Q: What does ML-r2SCAN+rVV10 give for Im-3m Fe(110) on I41/amd Mg2NF(001), fit 3 (remark: this method failed a lab check)?
A: The work of separation W_sep is 1.4 J/m2.